# Properties predicted by machine learning for materials that may not exist (not first-principles results)

compound; functional; remark; predicted optical band gap Eg from the Tauc plot [eV]
Ta₀.₆₉Ti₀.₂₆Hf₀.₀₅O₂.₃₄₅ glass; ML-r²SCAN with HSE06's shift; "a learned potential made the glass; this method failed a lab check"; 4.4
HfTiNbOxNy glass (Hf:Ti:Nb = 82:14:4, O:N = 78:22); ML-r²SCAN with HSE06's shift; "a learned potential made the glass; this method failed a lab check"; 3.5
amorphous Ir76Ga24 oxide; ML-r²SCAN with HSE06's shift; "a learned potential made the glass; this method failed a lab check"; 3.7
TiBOxNy glass (Ti:B = 62:38, O:N = 36:64); ML-r²SCAN with HSE06's shift; "a learned potential made the glass; this method failed a lab check"; 3.0
Ba₀.₈₇Hf₀.₁₃O₁.₁₃ glass; ML-r²SCAN with HSE06's shift; "a learned potential made the glass; this method failed a lab check"; 3.8
SiLaSrOxNy glass (Si:La:Sr = 46:45:9, O:N = 50:50); ML-r²SCAN with HSE06's shift; "a learned potential made the glass; this method failed a lab check"; 3.7
SiSrOxNy glass (Si:Sr = 91:9, O:N = 57:43); ML-r²SCAN with HSE06's shift; "a learned potential made the glass; this method failed a lab check"; 5.2
In₀.₁₉As₀.₃₃Se₀.₃₆S₀.₁₂ glass; ML-r²SCAN with HSE06's shift; "a learned potential made the glass; this method failed a lab check"; 1.3
Sb₀.₂₁Te₀.₇₉ glass; ML-r²SCAN with HSE06's shift; "a learned potential made the glass; this method failed a lab check"; 0.5
Ge₀.₂₂Si₀.₀₆Se₀.₂S₀.₅₂ glass; ML-r²SCAN with HSE06's shift; "a learned potential made the glass; this method failed a lab check"; 2.2
Nb₀.₃₉La₀.₃Si₀.₁₆Hf₀.₁₅O₂.₀₄₅ glass; ML-r²SCAN with HSE06's shift; "a learned potential made the glass; this method failed a lab check"; 4.6
Y₀.₆₅Ti₀.₁₉Zr₀.₁₆O₁.₆₇₅ glass; ML-r²SCAN with HSE06's shift; "a learned potential made the glass; this method failed a lab check"; 4.6
amorphous Ag40Se60; ML-r²SCAN with HSE06's shift; "a learned potential made the glass; this method failed a lab check"; 0.8
Si₀.₅₅Nb₀.₂₅Ti₀.₂O₂.₁₂₅ glass; ML-r²SCAN with HSE06's shift; "a learned potential made the glass; this method failed a lab check"; 4.6
amorphous Al46La41Ca13 oxynitride with 17% N; ML-r²SCAN with HSE06's shift; "a learned potential made the glass; this method failed a lab check"; 4.0
Hf₀.₄₈Si₀.₃₂P₀.₂O₂.₁ glass; ML-r²SCAN with HSE06's shift; "a learned potential made the glass; this method failed a lab check"; 6.1
W₀.₂₂B₀.₂₆Te₀.₅₂ glass; ML-r²SCAN with HSE06's shift; "a learned potential made the glass; this method failed a lab check"; 1.4
Hf₀.₅Zr₀.₃₂Sc₀.₁₈O₁.₉₁ glass; ML-r²SCAN with HSE06's shift; "a learned potential made the glass; this method failed a lab check"; 5.3
Ta₀.₅₆Ti₀.₃₁Si₀.₁₃O₂.₂₈ glass; ML-r²SCAN with HSE06's shift; "a learned potential made the glass; this method failed a lab check"; 4.4
Ti₀.₅₁W₀.₃₈Si₀.₁₁O₂.₃₈ glass; ML-r²SCAN with HSE06's shift; "a learned potential made the glass; this method failed a lab check"; 4.1
SiCaOxNy glass (Si:Ca = 70:30, O:N = 90:10); ML-r²SCAN with HSE06's shift; "a learned potential made the glass; this method failed a lab check"; 6.0
amorphous Al52Ta48 oxynitride with 60% N; ML-r²SCAN with HSE06's shift; "a learned potential made the glass; this method failed a lab check"; 3.4
Zr₀.₈₄Sr₀.₁₆O₁.₈₄ glass; ML-r²SCAN with HSE06's shift; "a learned potential made the glass; this method failed a lab check"; 5.2
amorphous Sb19Si11Ge21Se49; ML-r²SCAN with HSE06's shift; "a learned potential made the glass; this method failed a lab check"; 1.0